Estimates, from a fitted model

Table. ML-estimated second-order elastic constant C44 [GPa].
Mg0.98Pb0.02 = 18.0
Na0.06K1.94SiF6 = 8.7
Mo0.1V0.9 = 36.8
Bi5CuEr = 12.0
CaIF [P4/nmm] = 13.2
Lu0.95Te0.05 = 34.8
NaRbO = 9.6
Rb2SeBr6 = 9.4
CrBP2S8 = 10.0
Rb0.9Cs0.1I = 3.17
EuLiCl4 = 12.8
PtNbMo = 82
V0.92Al0.08 = 46.9
YCo = 34.3
TlMg2Ca3SbN6 = 58
YbH = 32.3
Al0.54Co1.46 [Pm-3m] = 115
BrCe3Na25O21 = 35.6
MoCo = 102
ZnMgCe = 32.0
Al2CrN3 = 179
ZnKCl3 [Pm-3m] = 15.5
Ta3Sr4RbF24 = 15.9
Ag15Ge26 = 19.7
Si0.6C0.4 = 154
Li0.01Ag0.99Cl = 6.3
Ag8SnTe6 = 13.1
Dy10O27Zr6 = 85
KLa [Pm-3m] = 9.2
W3Si0.9Al0.1 = 133
HgK3I4 = 3.81
SrSnNi = 30.0